crystal	symmetry	functional	estimated electronic band gap [eV]
Sr₆HfS₈	No. 225	ML-r2SCAN+rVV10	2.9